Estimates, from a fitted model

# ML-estimated thermal conductivity λ [W/(cm K)]; ML-estimated shear modulus [GPa]; ML-estimated melting point [K]; ML-estimated Debye temperature Θ_D [K]; ML-estimated bulk modulus [GPa]
C2/m Ba6TeSe5 0.0274 22.1 1994 198 38.9
Be2BaSe3 0.0255 31.8 1636 291 53
K2CoSb2H6O8 0.0106 15.2 715 290 29.8
LaSe0.06S1.94 0.0144 36.6 1794 306 72
Na2Sr2Mg3Ge3As8 0.0127 24.4 1152 257 40.4
Tm2Ga12Sb7 0.114 32.1 796 232 61
Mn3Cu9Si2Sb3Se15 0.0083 21.0 979 214 56
SnCd2 0.378 16.3 522 176 45.9
MgFeO(BiO3) 0.0331 47.7 1459 387 99
AlS 0.116 21.3 1374 323 31.9
Rb2ZrS6 0.0129 13.5 1114 220 24.2
Sr2SiSe4 0.0094 17.6 1435 214 35.2
NaYTe3O8 0.0130 23.7 1129 276 40.0
HgBi2Se4 (Fd-3m, No. 227) 0.0057 15.5 955 147 48.8
Cs2AgBiF6 0.0057 15.3 947 201 43.8
SmAgS2 (Fm-3m, No. 225) 0.0099 26.9 1513 242 65